Estimates from a network trained on simulations for known or invented materials

triclinic Ge8Se7O (P-1, No. 2) by ML-r²SCAN+rVV10 => static permittivity 19
(0001)-oriented rhombohedral LaRh4Se8 surface (R-3m, No. 166) by ML-r²SCAN => work function 3.1 eV
tetragonal Y4Zr4Ga3Co3Au2 (P4/mmm, No. 123) by ML-r²SCAN => plasma frequency 2.3 eV
orthorhombic NaLiZnGa2Te5 (P2_12_12_1, No. 19) by ML-r²SCAN+rVV10 => hole mass 0.8 m_e
amorphous Ga0.6Ta0.4O1.9/GaN gate stack by ML-r²SCAN with hybrid band edges (remark: a learned potential made the glass; this method failed a lab check) => electron barrier 1.5 eV
tetragonal ZnGa2GeN4 (I-42m, No. 121), substitutional lithium on the zinc site by ML-r²SCAN with HSE06 band edges (remark: further charges may be stable) => transition level above valence band (0/-1) 0.5 eV
β-Al0.5In0.25Ga1.25O3–β-In0.25Al0.75GaO3 heterointerface (substrate: β-Al0.75Ga1.25O3(010)) by an ML model of a dielectric-dependent hybrid + SOC (remark: this method failed a lab check) => electron barrier from the first layer into the second 0.3 eV
PdAs2S4 (C2/c) by ML-r²SCAN and r²SCAN+rVV10 => electronic permittivity 9
Mn(TeO3)2 (P21/c) by ML-r²SCAN => estimated band gap 2.1 eV
monoclinic RbInO2 (C2/c, No. 15) by ML-HSE06+D3 => estimated band gap 3.3 eV
monolayer SnS2 in contact with VTe2 by ML-r²SCAN+rVV10 with HSE06 band edges (remark: this method failed a lab check) => electron barrier 0.3 eV
cubic ordered GaSb0.25P0.75 (P-43m, No. 215), substitutional nickel on the gallium site by ML-DD-RSH-CAM (remark: further charges may be stable) => transition level above valence band (0/-1) 0.2 eV
monoclinic LaSmMoO6 (C2/m, No. 12) by ML-r²SCAN => bulk modulus 117 GPa
orthorhombic KGa(PO4)F (Pna2_1, No. 33) by ML-r²SCAN => estimated band gap 5.3 eV
trigonal Mg2Si3Ni3W15N32 (P3m1, No. 156) by ML-r²SCAN => bulk modulus 222 GPa
O solute in Mo at 700 K by ML-r²SCAN => free energy of segregation to grain boundaries -2.7 eV